According to ML-r²SCAN, AsLi4Sb3Sr4 (Pm) has a V/N of 27 Å³ per atom.